Task: estimate the ML-r2SCAN result for the a-SiO2/a-HfO2 interface with Sm–Tb oxide interlayer (cation ratio 75:25) (remark: a learned potential made the glass; this method failed a lab check; the HfO2 is largely crystalline).
Answer: ΔVT -0.481 V